Source of all values: a machine-learned model estimating the named method's output, not calculations or measurements. Some random noise has been added.

The interfacial work of separation that ML-r2SCAN+rVV10 assigns to fluorite-type CoSi2(111) coated with Sb(0001), with Al at an areal density of 4.6 nm^-2 at the boundary (remark: this method has passed no lab check, and failed one on pairs that react) is 1.1 J/m².
The ML-r2SCAN+rVV10 number for the interfacial work of separation of zircon-type YVO4(100) coated with Au(111), with 6.7 atoms of F per square nanometre at the boundary (remark: this method failed a lab check: a work of adhesion's change between two substrates) is 1.12 J/m².
Q: What is the ML-r2SCAN+rVV10 interfacial work of separation (both surfaces relaxed, impurity retained by the one that binds it more strongly) for the Ti(0001)/rutile-type SnO2(110) junction incorporating a sheet density of 7.0e14 Si atoms per cm² (remark: this method failed a lab check: a work of adhesion's change between two substrates)? A: about 3.49 J/m2.
The predicted relaxed adhesion energy (work per area to split the interface, minimized over which surface keeps the impurity) for an overlayer of Co(0001) on PdCoO2(01-12) (delafossite structure) with an amount of H equivalent to 0.38 ML at the buried interface (remark: this method has passed no lab check, and failed one on pairs that react), using ML-r2SCAN+rVV10, is 2.00 J/m².
[ML-r2SCAN+rVV10] The relaxed film-substrate work of separation for the Ag(111)/OsB2(210) (ruthenium diboride structure) stack with S at 0.22 monolayer coverage between the layers (remark: this method has passed no lab check, and failed one on pairs that react) is 1.49 J/m2.
System: the Nb(110)/YF3(010) (β-YF3 structure) interface with S at a coverage of 0.92 ML (remark: this method failed a lab check: a work of adhesion's change between two substrates); functional: ML-r2SCAN+rVV10; separation energy per unit area (after relaxation, impurity kept on the side that minimizes the energy): about 0.53 J/m².
Checked the ML-r2SCAN relaxed film-substrate work of separation for the interface between Cd(0001) and Mo-ended cubic perovskite-type SrMoO3(001) containing 2.1 C atoms per square nanometre (remark: not checked against measurements) and got 0.8 J/m².
Going by ML-r2SCAN+rVV10, the work of adhesion (energy per area to part the interface into relaxed surfaces, leaving the impurity where the energy is lower) for baddeleyite-type HfO2(-111) coated with Au(111), with S at a coverage of 2/3 ML at the boundary (remark: this method failed a lab check: a work of adhesion's change between two substrates) should be 0.6 J/m2.
At the ML-r2SCAN+rVV10 level, the relaxed separation work (lower of the values for leaving the impurity on the film or on the substrate) for Au(111)/SrO(001) (rock salt structure) with F at a dose of 2.3e14 cm^-2 between film and substrate (remark: this method failed a lab check: a work of adhesion's change between two substrates) is 0.9 J/m2.
What does ML-r2SCAN give for the work of separation (relaxed, with the impurity staying on whichever surface gives the lower energy) of the Au(001)/bixbyite-type Sc2O3(110) interface after the addition of Cl at 11.0 atoms per nm² (remark: not checked against measurements)? 0.5 J/m2.
